Estimated by a model fitted to DFT

* Cmcm TiSi2(010) on Pm-3m Ni3Si(110): ML-predicted r²SCAN+rVV10 work of separation 5.1 J m⁻²
* P63/mmc Ti2InN(0001) on Pm-3m LaPb3(111): ML-predicted r²SCAN+rVV10 work of separation 2.83 J m⁻²
* Pnma Co2Si(001) on I4/mmm In(001): ML-predicted r²SCAN+rVV10 work of separation 2.19 J m⁻²
* L21 Co2FeAl(110) on cubic NiAl(110): ML-predicted r²SCAN+rVV10 work of separation 4.64 J m⁻²
* Fm-3m LiBr(110) on Cmcm AgCuS(010): ML-predicted r²SCAN+rVV10 work of separation 0.38 J m⁻²
* orthorhombic Nb3B4(001) on orthorhombic Ta5B6(010): ML-predicted r²SCAN+rVV10 work of separation 6.29 J m⁻²
* tetragonal ZrS(001) on α-Pa(101): ML-predicted r²SCAN+rVV10 work of separation 1.96 J m⁻²
* rhombohedral Ni3Se2(10-11) on TaN(11-20) [P-62m]: ML-predicted r²SCAN+rVV10 work of separation 1.04 J m⁻²
* Pm-3m Ti3InN(100) on Pca21 PtGeSe(100): ML-predicted r²SCAN+rVV10 (remark: this method failed a lab check: work of separation) work of separation 2.62 J m⁻²
* tetragonal Nb4N5(001) on orthorhombic Sr3GeO(010): ML-predicted r²SCAN+rVV10 (remark: this method failed a lab check: work of separation) work of separation 1.83 J m⁻²
* Cmc21 Ge2ON2(100) on P63mc GaN(11-20): ML-predicted r²SCAN+rVV10 work of separation 2.2 J m⁻²
* Au(001) deposited on NbC(001) (rock salt structure): ML-predicted r²SCAN+rVV10 (remark: this method has passed no lab check, and failed one on pairs that react) work of separation 2.04 J m⁻²